Crystal & Symmetry & Theory & n(E ⊥ c) at 589 nm \\
\hline
CsTaF6 & R-3 & ML-r2SCAN shifted to the HSE06 gap & 1.49 \\
Ba3In2O5F2 & I4/mmm & ML-r2SCAN shifted to the HSE06 gap & 1.89 \\
HgSnSe & R3m & ML-r2SCAN+rVV10 shifted to the HSE06 gap & 3.97 \\
Ba4MgRe2O12 & R-3m & ML-r2SCAN+U shifted to the HSE06 gap & 2.30 \\
Ba2Ca2SbPO & I4mm & ML-r2SCAN+rVV10 shifted to the HSE06 gap & 2.99 \\
KLi2PS4 & I-42m & ML-r2SCAN shifted to the HSE06 gap & 2.08 \\
Ba10(VO4)6S & P-3 & ML-r2SCAN shifted to the HSE06 gap & 1.99 \\
Lu2Be4Cu6Se7S3 & R-3 & ML-r2SCAN shifted to the HSE06 gap & 2.96 \\